Estimates, from a fitted model

For each compound: ML-estimated room-temperature thermal conductivity [W/(m K)]; ML-estimated melting temperature [kelvin]; ML-estimated Debye temperature θ_D [K]; ML-estimated atomic volume [Å³]
Cu3NbS3.88Se0.12 (space group P-43m): 3.74, 1397, 290, 20.3
Ba2AgSeO6: 1.84, 1294, 285, 15.06
Ca3.07Nd0.93Bi3: 1.21, 1626, 197, 32.0
Rb3AsSe3: 0.67, 847, 141, 35.6
Zn2Ge: 21.4, 789, 321, 17.98
Hg4Se5Sr: 0.428, 1042, 155, 27.4
CuSm2S4: 1.26, 1557, 285, 20.8
As2GdMg2: 4.64, 1880, 310, 23.3